Surrogate-model predictions (not calculations):

We ran ML-r2SCAN meta-GGA on CaNi2H6 in P6/mmm and found that its K$_0$ is 84 GPa.

When CaAl2 on 6H-SiC(000-1) is calculated with ML-r2SCAN with HSE06 band edges (remark: this method failed a lab check), the Φ$_{Bn}$ is 1.69 eV.

When Td-WTe$_2$/single-layer arsenene is calculated with ML-r2SCAN+rVV10 with HSE06 band edges (remark: this method failed a lab check), the Φ$_{Bn}$ is 1.18 eV.

We ran an ML model of a learned potential on amorphous Se77Ti18La5 oxide and found that its density ρ is 3.90 g/cm^3.